Surrogate-model predictions

monoclinic ZrO2 (P21/c), interstitial Co next to interstitial H / ML-predicted DFT-HSE06 (remark: shallow levels aren't counted) / (3+/2+) level relative to the valence band maximum 2.4 eV
rutile (titanium dioxide), C replacing Ti adjacent to a missing Ti atom (C_Ti–v_Ti) / surrogate DFT-HSE06 (remark: shallow levels aren't counted) / (0/4-) level relative to the valence band maximum 1.04 eV
HfSiO4 (I41/amd), La on Hf's site next to interstitial Cl / ML-DFT-HSE06 / complex binding energy (neutral defects, positive = bound) 3.68 eV
La2O3 (P-3m1), Ag migration by the interstitial mechanism, hexagonal, charge +2 / surrogate DFT-r2SCAN / migration barrier 1.05 eV
c-boron nitride, Zr replacing B adjacent to the Fe interstitial (Zr_B–Fe_i) / surrogate DFT-HSE06 (remark: shallow levels aren't counted) / (3+/2+) level relative to the valence band maximum 0.81 eV
diamond cubic silicon, Cu interstitial adjacent to the N interstitial (Cu_i–N_i) / ML-DFT-HSE06 / complex binding energy ((Cu_i–N_i)^{0} formed from Cu_i^{+} + N_i^{-}, positive = bound) 1.48 eV
HfO2 (hafnium oxide) (Pca21), Cr interstitial adjacent to the O self-interstitial (Cr_i–O_i) / ML-estimated DFT-HSE06 / complex binding energy (Fermi energy at mid-gap, positive = bound) 1.22 eV
zinc-blende cadmium telluride, S_i diffusion, neutral / ML-estimated DFT-r2SCAN / migration barrier 0.57 eV